Surrogate-model predictions

Formula & Functional & Remark & W$_{sep}$ [J/m2] \\
\hline
P63/mmc Pt2Si3(0001) on Cmcm Zr3AlN(021) & ML-estimated r2SCAN+rVV10 & - & 3.69 \\
HfN(100) on a PaAs(100) substrate & ML-estimated r2SCAN+rVV10 & - & 1.62 \\
Fm-3m Au(100) on R-3m Bi2Te2Se(0001) & ML-estimated r2SCAN+rVV10 & this method failed a lab check: work of separation & 0.92 \\
hexagonal Co(0001) on a MgTe(10$\bar{1}$0) substrate & ML-estimated r2SCAN+rVV10 & this method failed a lab check: work of separation & 1.12 \\
film of Cd(0001) on scheelite-type BaWO$_4$(101) & ML-estimated r2SCAN+rVV10 & this method failed a lab check: a work of adhesion's change between two substrates & 0.45 \\
film of Re(0001) on molybdite-type MoO$_3$(100) & ML-estimated r2SCAN+rVV10 & this method failed a lab check: a work of adhesion's change between two substrates & 1.33 \\
ScNi$_2$(100) on a Cu$_{15}$Si$_4$(100) substrate & ML-estimated r2SCAN+rVV10 & - & 3.87 \\
P-3m1 PtTe2(0001) on Fm-3m SrF2(110) & ML-estimated r2SCAN+rVV10 & this method failed a lab check: work of separation & 0.25 \\